Compound, Symmetry, Functional, Remark, Result
amorphous Ta63Nb26Mg11 oxide, -, ML-r2SCAN with HSE06's shift, a learned potential made the glass; this method failed a lab check, estimated optical band gap Eg from the Tauc plot 4.43 eV
K2ZnPH, I-42d, ML-r2SCAN+rVV10, -, hole effective mass mh* 1.87 m_e
BiRh2Ge(111) slab, Fm-3m, ML-r2SCAN+rVV10, -, vacuum work function 4.36 eV
Pt3Cr/Al2O3 gate stack, -, ML-DFT-r2SCAN, a learned potential made the glass; this method failed a lab check, eWF 5.07 eV
amorphous Sb33Te67, -, ML-DFT-HSE06, a learned potential made the glass, estimated E_gap (excl. tail states) 1.14 eV
ReSi on AlGaAs2(110), -, ML-DFT-r2SCAN, -, interface energy 1.63 J m⁻²
solid solution of nitrogen in tungsten at a temperature of 650 K, -, ML-DFT-r2SCAN, -, GB segregation free energy -2.83 eV
Si0.7Dy0.3O1.13N0.48/4H-SiC stack, -, ML-r2SCAN with hybrid band edges, a learned potential made the glass; this method failed a lab check; 4f levels left out, conduction band offset (barrier for electrons) 1.75 eV